Compound, Symmetry, Case, Functional, Result
BiPt₃, I4/mmm, -, "ML-r2SCAN, quasi-harmonic to first order", direction-averaged linear expansion coefficient αL(300 K) computed with the r2SCAN functional 12.8 ×10⁻⁶ K⁻¹
Bi₃Dy₅, Pnma, -, ML-r2SCAN+rVV10, ωp 1.73 eV
RuTaSb, F-43m, -, ML-r2SCAN+rVV10, "average lattice thermal conductivity κL at 300 K without isotope scattering (Boltzmann transport equation, r2SCAN) 24.6 W/(m·K)"
C₄H₆AgN₃O₅, Pnma, "H diffusing interstitially, ion charge: 4, path: the easiest", ML-HSE06 on a learned potential's paths, E_mig 0.43 eV